## Rh$_3$CoGa$_4$ (No. 139), (1 0 0) surface plane
an ML model of the study of adsorption in HSE06+D4 (starting from r2SCAN's structures) results
adsorption energy of H by HSE06+D4: -0.53 eV

## IrMgAl (No. 131), (1 0 1) surface plane
an ML model of the study of adsorption in HSE06+D4 (starting from r2SCAN's structures) results
adsorption energy of S by HSE06+D4: -2.17 eV

## Ag$_5$Ga (No. 12), (2 0 $\bar{1}$) surface plane
ML-r²SCAN results
adsorption energy of O by r2SCAN: 0.91 eV

## Zr$_8$Pt (No. 139), (1 1 2) surface plane
ML-RPBE results
adsorption energy of O by RPBE: -3.19 eV

## Zn$_3$SnO$_5$ (No. 51), (3 0 1) surface plane
ML-RPBE results
adsorption energy of S by RPBE: 0.70 eV

## Nd$_5$V$_3$Ni$_2$BiSb$_6$ (No. 107), (1 0 7) surface plane
ML-RPBE results
adsorption energy of O by RPBE: -1.80 eV

## Hf2Zn5Pt5 (C2/m), (311) surface
an ML model of the study of adsorption in HSE06 (starting from r2SCAN's structures) results
adsorption energy of OH by HSE06: -1.43 eV

## HfSrN$_2$ (No. 123), (1 1 0) surface plane
ML-r²SCAN results
adsorption energy of H by r2SCAN: -0.32 eV

## ZnSnAs$_2$ (No. 122), (1 1 0) surface plane
an ML model of the study of adsorption in HSE06+D4 (starting from r2SCAN+rVV10's structures) results
adsorption energy of H by HSE06+D4: -0.14 eV

## Mg9In3Ga4 (Cmmm), (201) surface
an ML model of the study of adsorption in HSE06+D4 (starting from r2SCAN's structures) results
adsorption energy of O by HSE06+D4: -1.61 eV

## Hf$_3$TaMn$_8$ (No. 1), (1 $\bar{1}$ 3) surface plane
an ML model of the study of adsorption in HSE06+D4 (starting from r2SCAN's structures) results
adsorption energy of H by HSE06+D4: -1.14 eV

## Ag$_5$V$_2$O$_8$ (No. 81), (2 1 0) surface plane
ML-RPBE results
adsorption energy of N by RPBE: 2.18 eV

## Mo$_3$Ni$_3$P$_2$S (No. 189), (10$\bar{1}$1) surface plane
an ML model of the study of adsorption in HSE06+D4 (starting from r2SCAN's structures) results
adsorption energy of S by HSE06+D4: -2.42 eV

## Ga$_3$Si$_3$BiO$_{12}$ (No. 8), (2 0 $\bar{1}$) surface plane
ML-RPBE results
adsorption energy of H by RPBE: 0.42 eV

## Ti$_3$SiC$_2$ (No. 194), (10$\bar{1}$0) surface plane
ML-RPBE results
adsorption energy of N by RPBE: -1.00 eV

## LaNiNb$_2$N$_4$ (No. 63), (1 5 0) surface plane
ML-r²SCAN results
adsorption energy of N by r2SCAN: -0.27 eV

## TiSi$_{15}$C$_{16}$ (No. 217), (1 1 0) surface plane
ML-RPBE results
adsorption energy of H by RPBE: -0.96 eV

## Ti8Al2Ge4Pd3PtAu6 (Cmmm), (100) surface
an ML model of the study of adsorption in HSE06 (starting from r2SCAN's structures) results
adsorption energy of H by HSE06: -0.43 eV

## RhCuGa$_2$ (No. 67), (2 0 1) surface plane
an ML model of the study of adsorption in HSE06+D4 (starting from r2SCAN's structures) results
adsorption energy of CO by HSE06+D4: -1.63 eV

## NiPt(CN)$_4$ (No. 63), (1 3 1) surface plane
an ML model of the study of adsorption in HSE06 (starting from r2SCAN+rVV10's structures) results
adsorption energy of CO by HSE06: -0.58 eV

## YSc$_2$Cu$_6$As$_4$O$_{20}$ (No. 25), (0 0 1) surface plane
ML-RPBE results
adsorption energy of N by RPBE: 2.55 eV

## CaSe2Al3 (C2/m), (11-3) surface
ML-RPBE results
adsorption energy of H by RPBE: -0.27 eV

## Y$_6$C$_2$AsSe$_3$ (No. 12), (0 0 1) surface plane
an ML model of the study of adsorption in HSE06 (starting from r2SCAN's structures) results
adsorption energy of O by HSE06: -2.03 eV

## Nb$_3$O$_2$ (No. 139), (0 0 1) surface plane
an ML model of the study of adsorption in HSE06+D4 (starting from r2SCAN's structures) results
adsorption energy of H by HSE06+D4: -0.18 eV

## Mg$_2$Ga$_3$Pd$_{17}$Ir$_6$ (No. 123), (0 0 1) surface plane
ML-r²SCAN results
adsorption energy of H2O by r2SCAN: -0.53 eV

## MgPd (No. 123), (1 1 1) surface plane
an ML model of the study of adsorption in HSE06 (starting from r2SCAN+rVV10's structures) results
adsorption energy of CO by HSE06: -0.97 eV

## Sr4Pt2Zn3 (C2/m), (010) surface
ML-RPBE results
adsorption energy of C by RPBE: 3.08 eV

## Mg3Mn2Co3Tc (P63/mmc), (10-10) surface
ML-r²SCAN results
adsorption energy of C by r2SCAN: 1.72 eV

## Al$_5$Ge$_2$ (No. 63), (0 1 0) surface plane
ML-RPBE results
adsorption energy of H by RPBE: 0.11 eV

## TiTaZn$_4$ (No. 191), (0001) surface plane
ML-RPBE results
adsorption energy of H by RPBE: -0.46 eV

## CuCoSe4 (P21/c), (10-2) surface
ML-r²SCAN results
adsorption energy of OOH by r2SCAN: 4.23 eV

## In$_3$NiSe$_5$ (No. 2), (1 $\bar{1}$ 2) surface plane
ML-RPBE results
adsorption energy of N by RPBE: 1.82 eV